Machine-learning estimates, not calculations

crystal; symmetry; system; theory; remark; result
alpha-quartz GeO2; No. 152; (Nb_Ge + C_i) complex; surrogate hybrid DFT (HSE06); -; pairing energy for (Nb_Ge–C_i) (q = -1) formed from Nb_Ge (q = 0) + C_i (q = -1) (positive = bound) 2.52 eV
ZrHfO4; No. 7; (P_Hf + Ti_Hf) complex, ordered alloy structure; ML-predicted hybrid DFT (HSE06); -; pairing energy for (P_Hf–Ti_Hf) (q = 0) formed from P_Hf (q = +1) + Ti_Hf (q = -1) (positive = bound) 0.39 eV
ferroelectric orthorhombic HfO2; -; (Se_O + Zr_Hf) complex; surrogate hybrid DFT (HSE06); -; pairing energy for (Se_O–Zr_Hf) (q = +2) formed from Se_O (q = +2) + Zr_Hf (q = 0) (positive = bound) 0.06 eV
2H-AlN; -; (B_Al + P_N) complex; ML-hybrid DFT (HSE06); -; pairing energy for (B_Al–P_N) (q = +2) formed from B_Al (q = +1) + P_N (q = +1) (positive = bound) 1.84 eV
alpha-quartz SiO2; -; (Hf_Si + Sc_Si) complex; ML-hybrid DFT (HSE06); shallow levels aren't counted; acceptor ionization energy (0/-1) 1.92 eV
monoclinic ZrO2; No. 14; (Cl_O + Li_i) complex; surrogate hybrid DFT (HSE06); -; pairing energy for (Cl_O–Li_i) (q = +2) formed from Cl_O (q = +1) + Li_i (q = +1) (positive = bound) -0.02 eV
Si-I; -; (C_i + Cu_i) complex; ML-predicted hybrid DFT (HSE06); shallow levels aren't counted; donor level (+1/0) above Ev 0.45 eV
diamond-cubic Ge; -; (O_Ge + F_i) complex; ML-predicted hybrid DFT (HSE06); -; pairing energy for (O_Ge–F_i) (q = +1) formed from O_Ge (q = +2) + F_i (q = -1) (positive = bound) 1.82 eV